Output of a DFT surrogate for real and hypothetical materials:

ML-r²SCAN run on Mg3Zr4AlCu4Au4 (Cm) finished: imaginary part of the interband dielectric function at 1.5 eV = 23.8